A fitted model's guesses for real and hypothetical materials (not calculations)

When phosphorus-site carbon in PNTe (space group P-1) is calculated with ML-r2SCAN with HSE06 band edges (remark: further charges may be stable), the (+1/0) CTL above the VBM is 0.1 eV.

We ran ML-r2SCAN with HSE06 band edges on hafnium-site rhodium in Hf2ThSiO8 (space group I-42m) (remark: further charges may be stable) and found that its (+1/0) CTL above the VBM is 1.5 eV.

When tin-site niobium in SnSeS (space group P3m1) is calculated with ML-HSE06 hybrid DFT (remark: further charges may be stable), the (+1/0) CTL above the VBM is 0.9 eV.

When Ni on Al's site in GaAlN2 (space group Pmc21) is calculated with ML-HSE06 hybrid DFT (remark: further charges may be stable), the (+1/0) CTL above the VBM is 0.2 eV.

We ran ML-r2SCAN with HSE06 band edges on antisite fluorine on the sulfur sublattice in Cu2Ba2SeSF2 (space group P4mm) (remark: further charges may be stable) and found that its (+1/0) CTL above the VBM is 1.1 eV.

When N on S's site in NbS4 (space group C2/c) is calculated with ML-HSE06 hybrid DFT (remark: further charges may be stable), the (+1/0) CTL above the VBM is 0.2 eV.

We ran ML-HSE06 hybrid DFT on sulfur-site chlorine in In2Ag2Se3S (space group C2) (remark: further charges may be stable) and found that its (+1/0) CTL above the VBM is 1.1 eV.

We ran ML-r2SCAN+rVV10 with HSE06 band edges on cadmium-site neodymium in rubidium cadmium chloride (space group Pnma) (remark: further charges may be stable; 4f levels left out) and found that its (+1/0) CTL above the VBM is 4.1 eV.

When a nitrogen self-interstitial in Ac2YN3 (space group P-3m1) is calculated with ML-r2SCAN with HSE06 band edges (remark: further charges may be stable), the (+1/0) CTL above the VBM is 0.7 eV.

When interstitial O in Ba2HfO4 (space group P21/c) is calculated with ML-DD-RSH-CAM (remark: further charges may be stable), the (+1/0) CTL above the VBM is 1.7 eV.

We ran ML-HSE06 hybrid DFT on hydrogen at an interstitial site in Nb2SrBa3O9 (space group P-3m1) (remark: further charges may be stable) and found that its (+1/0) CTL above the VBM is 3.9 eV.

We ran ML-HSE06 hybrid DFT on a strontium self-interstitial in USr2Li3Se6 (space group C2/m) (remark: further charges may be stable) and found that its (+1/0) CTL above the VBM is 2.1 eV.

When zinc-site manganese in ZnTbCsSe3 (space group Cmcm) is calculated with ML-HSE06 hybrid DFT (remark: further charges may be stable; 4f levels left out), the (+1/0) CTL above the VBM is 0.1 eV.

When a fluorine self-interstitial in IrTcRb4F13 (space group C2/m) is calculated with ML-r2SCAN with HSE06 band edges (remark: further charges may be stable), the (+1/0) CTL above the VBM is 0.5 eV.

We ran ML-r2SCAN with HSE06 band edges on oxygen-site fluorine in 2H delafossite silver aluminate (remark: further charges may be stable) and found that its (+1/0) CTL above the VBM is 2.7 eV.

When magnesium-site aluminum in ZnMg5O6 (space group C2/m) is calculated with ML-DD-RSH-CAM (remark: further charges may be stable), the (+1/0) CTL above the VBM is 7.4 eV.